Approximate values from a learned model for real and hypothetical materials:

[ML-r2SCAN meta-GGA] Co2ZrSn (Fm-3m), Zr and Sn on each other's sites, charge: 0: formation energy of a close antisite pair = 2.74 eV
[ML-r2SCAN+U] La3Al2CrO9 (No. 164), Cr–La exchange defect, charge: 0: formation energy of a close antisite pair = 6.39 eV